Surrogate-model predictions

estimated HSE06 predicts that the nearest-neighbour configuration of one Cu atom in an interstitial position and the Ti-on-Hf substitution in polar orthorhombic HfO2 (remark: shallow levels aren't counted) has a transition level above valence band (-2/-3) of 5.39 eV.

estimated HSE06 gives the nearest-neighbour configuration of La occupying one Y site and one Na atom in an interstitial position in bixbyite Y2O3 a pair binding energy (La_Y(+1) + Na_i(+1) → La_Y–Na_i(+2)) of -0.13 eV.

estimated HSE06 gives La on In's site next to Sn on In's site in bixbyite In2O3 a Fermi-level-dependent binding energy at mid-gap of 0.07 eV.

surrogate HSE06 gives substitutional Sc on the C site in the first coordination shell of an interstitial H atom in diamond a binding energy (Fermi level at the conduction band's bottom) of -0.76 eV.

surrogate HSE06 gives a complex of Ag at a Si site and Zn replacing a Si atom in Si-I (remark: shallow levels aren't counted) a ε(+1/0) referenced to the valence band edge of 0.09 eV.

surrogate HSE06 gives an In atom occupying a Zr site next to an extra, interstitial Mn atom in HfZrO4 in Pc (an ordered alloy) a binding energy (positive if they attract) (In_Zr(-1) + Mn_i(+3) → In_Zr–Mn_i(+2)) of 0.88 eV.

ML-estimated HSE06 predicts that Ti replacing a B atom paired with Ti on the B site in BN in F-43m (remark: shallow levels aren't counted) has a 0/-1 charge-state transition energy above the VBM of 4.82 eV.

estimated HSE06 gives Re at a site normally held by Mo in the first coordination shell of Nb substituting for Mo in 2H-MoS2 in P63/mmc an energy released by the reaction Nb_Mo(-1) + Re_Mo(0) → Nb_Mo–Re_Mo(-1) of -0.07 eV.

ML-estimated HSE06 predicts that Zr at a site normally held by Al paired with one Sr atom in place of a host La atom at nearest-neighbour distance in rhombohedral LaAlO3 has a stabilization energy of the pair in Sr_La(-1) + Zr_Al(+1) → Sr_La–Zr_Al(0) of 0.2 eV.

ML-predicted HSE06 gives the first-neighbour pair formed by a single Zr atom replacing Si and Mg on the Si sublattice in 4H-SiC (remark: shallow levels aren't counted) an energy of the +1/0 transition below the conduction band bottom of 2.95 eV.

ML-HSE06 gives a complex of a vacancy on the oxygen site and interstitial copper in α-quartz SiO2 (remark: shallow levels aren't counted) a position of the 0/-1 level above the VBM of 6.13 eV.

ML-predicted r2SCAN gives interstitial C atoms in the 0 charge state in YOF (rhombohedral) a migration enthalpy of 1.52 eV.

ML-HSE06 gives Be substituting for Ga next to Te in place of one As atom in zinc-blende GaAs a binding energy for all-neutral constituents of 1.83 eV.

ML-estimated HSE06 predicts that the nearest-neighbour pair of C at a site normally held by Zr and Hf at a site normally held by Zr in monoclinic ZrO2 has a pair binding energy at total charge 0 of 0.09 eV.

estimated HSE06 gives the Si_Ge substitutional defect next to In substituting for Ge in diamond-cubic Ge in Fd-3m a binding energy for E_F pinned at the conduction band's bottom of 0 eV.

estimated HSE06 gives a nearest-neighbor pair of interstitial O and a Mo atom occupying a Ga site in monoclinic Ga2O3 (remark: shallow levels aren't counted) a ε(+1/0) above the valence band maximum of 2.63 eV.

ML-estimated HSE06 gives a beryllium atom at an interstitial site next to an extra, interstitial hydrogen atom in hexagonal GaN a binding energy with the Fermi level at mid-gap of -0.4 eV.

ML-predicted HSE06 gives a Li atom occupying a Si site paired with a vacant N site in β-Si3N4 a pair binding energy at total charge +1 of 3.33 eV.

surrogate HSE06 gives a complex of substitutional Ca on the Al site and interstitial Na at nearest-neighbour separation in cubic AlAs a charge-neutral pair binding energy of 2.41 eV.

ML-predicted HSE06 gives substitutional As on the O site and substitutional Zn on the Al site side by side in alpha-Al2O3 in R-3c (remark: shallow levels aren't counted) a (+5/+4) level measured from the valence band maximum of 0.3 eV.

ML-HSE06 predicts that the V_O defect in the first coordination shell of one Na atom in place of a host Ge atom in alpha-quartz GeO2 in P3121 has a binding energy at E_F = the host's own trapped hole's level of 0.46 eV.

ML-HSE06 predicts that Ti at a Ca site beside a B atom occupying a Ca site in cubic CaF2 (remark: shallow levels aren't counted) has a -1/-2 level relative to the VBM of 9.05 eV.

ML-estimated HSE06 gives a Sb atom occupying a Ga site beside F replacing a P atom in zinc-blende GaP in F-43m a binding energy with pair and constituents neutral of 1.96 eV.

surrogate HSE06 gives a strontium atom occupying an indium site beside substitutional indium on the zinc sublattice in crystalline InGaZnO4, with Ga and Zn ordered in rows (remark: shallow levels aren't counted) a ε(+1/0) − E_V of 0.17 eV.

ML-predicted r2SCAN gives interstitial Ar atoms carrying total charge 0 in wurtzite AlN a hopping barrier for long-range diffusion of 0.88 eV.

ML-predicted r2SCAN predicts that Cu migration by the vacancy mechanism in ZnSe in F-43m (zinc-blende, on Zn's site, paired with a vacancy of Zn, charge -2) has a diffusion barrier of 1.3 eV.

ML-HSE06 predicts that the Cl_O-V_O pair, q = -1 in BeO in P63mc (wurtzite) has a diffusion barrier of 5.68 eV.

estimated HSE06 predicts that Si on Te's site next to interstitial Cr in cubic ZnTe (remark: shallow levels aren't counted) has a location of ε(-1/-2) above the valence band edge of 1.71 eV.

ML-HSE06 gives the 1NN complex of N at an interstitial site with the Ca-on-La substitution in hexagonal La2O3 a neutral-state association energy of 2.36 eV.

surrogate HSE06 predicts that a complex of substitutional B on the In sublattice and the In vacancy in zinc-blende InP has a binding energy (positive if they attract) (B_In(0) + v_In(0) + h⁺ → B_In–v_In(+1)) of 0.38 eV.

surrogate HSE06 gives a nearest-neighbor pair of a missing O atom and substitutional Cl on the O sublattice in HfSiO4 in I41/amd a binding energy of the pair in charge state +3 of -0.02 eV.

ML-predicted HSE06 predicts that magnesium in place of one titanium atom paired with niobium substituting for titanium in anatase TiO2 has a binding energy when E_F lies at the conduction band's bottom of 0.2 eV.